Output of a DFT surrogate for materials that may not exist (not first-principles results):

[ML-r2SCAN+rVV10] P-6m2 NbN(10-10) on P21/c HfO2(11-1) (remark: this method failed a lab check): work of separation = 1.44 J/m²
[ML-r2SCAN+rVV10] Pm-3m YZn (100) deposited on Pm-3m FeCo (110) (remark: this method failed a lab check): work of separation = 3.46 J/m²
[ML-r2SCAN+rVV10] Fm-3m LiI (100) deposited on Pmn2_1 Cu3AsS4 (110) (remark: this method failed a lab check): work of separation = 0.29 J/m²
[ML-r2SCAN+rVV10] Pm-3m LaSn3 (100) deposited on F-43m CdSe (110), fit 2 (remark: this method failed a lab check): work of separation = 0.94 J/m²
[ML-r2SCAN+rVV10] P6/mmm ZrB2 (11-20) deposited on Fd-3m La2Zr2O7 (110) (remark: this method failed a lab check): work of separation = 1.50 J/m²
[ML-r2SCAN+rVV10] P-3m1 CaZn2P2(0001) on Pnma SrIn2O4(001) (remark: this method failed a lab check): work of separation = 1.04 J/m²
[ML-r2SCAN+rVV10] Pmc21 InGaN2(010) [wurtzite (10-10)] on P63mc ZnO(0001)B, fit 4 (remark: this method failed a lab check): work of separation = 2.34 J/m²
[ML-r2SCAN+rVV10] I4/mmm TaNi2 (112) deposited on Pm-3m TmMg (110) (remark: this method failed a lab check): work of separation = 3.70 J/m²
[ML-r2SCAN+rVV10] Pmc2_1 AlGaN2 (100) [wurtzite (11-20)] deposited on Fm-3m LaSe (100) (remark: this method failed a lab check): work of separation = 1.58 J/m²
[ML-r2SCAN+rVV10] I4/mmm Pt2Si (100) deposited on Fm-3m TaC (100) (remark: this method failed a lab check): work of separation = 2.22 J/m²
[ML-r2SCAN+rVV10] P-62m Yb3Si5 (10-10) deposited on P2_1 HfZrO4 (001) [ferroelectric hafnia (100)] (remark: this method failed a lab check): work of separation = 1.58 J/m²
[ML-r2SCAN+rVV10] P6_3/mmc Ti (0001) deposited on C2/m Hf2Te (001) (remark: this method failed a lab check): work of separation = 2.47 J/m²
[ML-r2SCAN+rVV10] Pm-3m Rb3AuO (110) deposited on P-4m2 AlScP2 (100) [zincblende (110)] (remark: this method failed a lab check): work of separation = 0.47 J/m²
[ML-r2SCAN+rVV10] P-421m BaS3(100) on Pnma PdGe(011) (remark: this method failed a lab check): work of separation = 0.99 J/m²
[ML-r2SCAN+rVV10] Fm-3m TaN(100) on Pa-3 SrN2O6(100) (remark: this method failed a lab check): work of separation = 2.60 J/m²
[ML-r2SCAN+rVV10] Pm-3m ThTe (100) deposited on Pmmn Cu3Sn (001) (remark: this method failed a lab check): work of separation = 2.97 J/m²